ML-HSE06 gives Bi3Al5O12 (211) (Ia-3d) (from the bulk band edges) an IP of 6.89 eV.

ML-HSE06 gives Ga2O3 (10-11) (R-3c) (from the bulk band edges) an IP of 9.27 eV.

ML-r2SCAN+rVV10 gives the (011) surface of K2CdSb(SH)S3 (P-1) (from the bulk band edges) an IP of 5.02 eV.

ML-r2SCAN+rVV10 gives Sr3Te2S (10-11) (P-3m1) (from the bulk band edges) an IP of 4.51 eV.

ML-r2SCAN+U gives CaMn(SeO4)2 (10-14) (R-3) (from the bulk band edges) an IP of 7.28 eV.

ML-r2SCAN predicts that YGaO3 (11-20) (P6_3cm) (from the bulk band edges) has an IP of 6.31 eV.

ML-HSE06 predicts that Zn2(N3)N (120) (Pna2_1) (from the bulk band edges) has an IP of 6.24 eV.

ML-r2SCAN+rVV10 predicts that the (001) surface of TmBiPo3 (P-1) (from the bulk band edges) (remark: 4f levels left out) has an IP of 4.91 eV.

ML-HSE06 gives Cs7InAs8S16 (101) (P1) (from the bulk band edges) an IP of 5.00 eV.

ML-HSE06 predicts that K3NaSb4O12 (111) (C2/c) (from the bulk band edges) has an IP of 6.76 eV.

ML-r2SCAN predicts that Cs6TeO6 (0001) (R-3) (from the bulk band edges) has an IP of 2.02 eV.

ML-HSE06 predicts that the (211) surface of CaGd2Te4 (I-42d) (from the bulk band edges) has an IP of 5.10 eV.